Estimates from a network trained on simulations for materials that may not exist.

| compound | space group | system | method | result |
|---|---|---|---|---|
| CaNi₄Zn₂(310) surface | P4₂/mnm, No. 136 | - | ML-RPBE | ΔE_N (RPBE) -0.4 eV |
| MgRu₂Ir₃(0001) surface | P-62m, No. 189 | - | ML-RPBE | ΔE_C (RPBE) 1.6 eV |
| Hf₁₀Zr₅Ge₆As₃(110) surface | I4/mcm, No. 140 | - | ML-RPBE | ΔE_H (RPBE) -1.1 eV |
| Mn₃Ir₄Pd₉(110) surface | Pm-3m, No. 221 | - | ML-RPBE | ΔE_O (RPBE) 0.3 eV |
| WRh₂Pt₂(51-1) surface | C2/m, No. 12 | - | ML-RPBE | ΔE_S (RPBE) -2.1 eV |
| K₂MoAl₃(10-11) surface | R-3m, No. 166 | - | ML-RPBE | ΔE_H (RPBE) -0.4 eV |
| Sc₇Rh₂Te₂(101) surface | Imm2, No. 44 | - | ML-BEEF-vdW, on RPBE's structures | BEEF-vdW oxygen adsorption energy E_ads -3.4 eV |
| Mg6Ru3Rh2InSb3Te6 | P3m1 | (0001) surface | ML-RPBE | ΔE_H (RPBE) -0.3 eV |
| Mo2O | I41/amd | (301) surface | an ML model of the study of adsorption in HSE06 (starting from r²SCAN's structures) | HSE06 adsorption energy of H -0.8 eV |
| La2Y3Mg2 | Cmm2 | (110) surface | ML-BEEF-vdW, on RPBE's structures | BEEF-vdW hydrogen adsorption energy E_ads -0.8 eV |
| Ni₄Zn₅As₄(100) surface | P-43m, No. 215 | - | an ML model of the study of adsorption in HSE06 (starting from r²SCAN's structures) | HSE06 adsorption energy of O 0.7 eV |
| AgPd₃Ga₂(110) surface | P4/mmm, No. 123 | - | an ML model of the study of adsorption in HSE06 (starting from r²SCAN's structures) | CO adsorption energy (HSE06) -0.8 eV |
| TiY₂Mo(110) surface | Immm, No. 71 | - | ML-r²SCAN | F adsorption energy (r2SCAN) -3.2 eV |
| Li₁₂Cd₆In(21-31) surface | R-3, No. 148 | - | ML-r²SCAN | H adsorption energy (r2SCAN) -0.5 eV |
| In₃Te₂(0001) surface | P-3m1, No. 164 | - | ML-RPBE | DFT-RPBE COOH adsorption energy 0.5 eV |
| Se5Al | P-62m | (0001) surface | ML-RPBE | ΔE_S (RPBE) 0.9 eV |